Machine-learning estimates, not calculations

With estimated HSE06, we obtain for the Zr-Na pair (Zr_Si–Na_i) in beta-Si3N4 a binding energy for (Zr_Si-Na_i)[-] from Zr_Si[2-] + Na_i[+] (positive if bound) of 2.01 eV.
With ML-predicted HSE06, we obtain for the B-Ta pair (B_Hf–Ta_Hf) in ordered Hf0.5Zr0.5O2 (Pc) (ordered arrangement of the alloy atoms) a binding energy for (B_Hf-Ta_Hf)[-] from B_Hf[-] + Ta_Hf[0] (positive if bound) of 0.26 eV.
Calculations on the Bi-N pair (Bi_Si–N_i) in zinc-blende Si0.5Ge0.5 (ordered arrangement of the alloy atoms) with surrogate HSE06 (remark: shallow levels aren't counted) yield a donor ionization energy (+/0) of 1 eV.
With estimated HSE06, we obtain for the Mo-vacancy pair (Mo_Ga–Va_O) in monoclinic Ga2O3 (remark: shallow levels aren't counted) a (2+/+) defect level below the bottom of the conduction band of 1.84 eV.
With estimated HSE06, we obtain for N interstitial migration in θ-Al2O3 (3+ charge state) a migration barrier of 1.29 eV.
Calculations on Nb on Zn's site next to S on O's site in wurtzite ZnO (P63mc) with ML-HSE06 yield a binding energy for (Nb_Zn-S_O)[3+] from Nb_Zn[3+] + S_O[0] (positive if bound) of -0.11 eV.
With surrogate HSE06, we obtain for the Br-Cr pair (Br_O–Cr_i) in bixbyite In2O3 (Ia-3) (remark: shallow levels aren't counted) a (3+/2+) defect level above the top of the valence band of 1.79 eV.
With estimated HSE06, we obtain for Mn on C's site next to Pt on C's site in diamond (C) a binding energy for (Mn_C-Pt_C)[-] from Mn_C[0] + Pt_C[-] (positive if bound) of 3.69 eV.
With ML-estimated HSE06, we obtain for the Ca-Te pair (Ca_Ge–Te_O) in α-quartz GeO2 (P3121) (remark: shallow levels aren't counted) a (3+/2+) defect level below the bottom of the conduction band of 4.41 eV.
Calculations on S migration by the interstitial mechanism in YF3 (Pnma) (orthorhombic, charge +2) with ML-estimated HSE06 yield a migration barrier of 1.37 eV.
Calculations on Re on Hf's site next to W on Hf's site in HfO2 (Pca21) with estimated HSE06 yield a binding energy for (Re_Hf-W_Hf)[3-] from Re_Hf[2-] + W_Hf[-] (positive if bound) of 0.42 eV.
With ML-r2SCAN, we obtain for Sn interstitial migration in bixbyite Sc2O3 (2+ charge state) a migration barrier of 1.67 eV.
With ML-predicted HSE06, we obtain for Ge on Zr's site next to interstitial N in monoclinic ZrO2 (P21/c) (remark: shallow levels aren't counted) a (2-/4-) defect level above the top of the valence band of 4.29 eV.
With ML-estimated HSE06, we obtain for the Mg-Nb pair (Mg_Ga–Nb_Ga) in CuAu-I ordered In0.5Ga0.5As (P-4m2) (ordered arrangement of the alloy atoms) a binding energy for (Mg_Ga-Nb_Ga)[-] from Mg_Ga[-] + Nb_Ga[0] (positive if bound) of 0.07 eV.
Calculations on H interstitial migration in bulk 2H-MoS2 (1+ charge state) with ML-r2SCAN yield a migration barrier of 0.54 eV.
Calculations on the N-N pair (N_O–N_O) in A-type La2O3 with ML-estimated HSE06 (remark: shallow levels aren't counted) yield a (+/2-) defect level above the top of the valence band of 2.76 eV.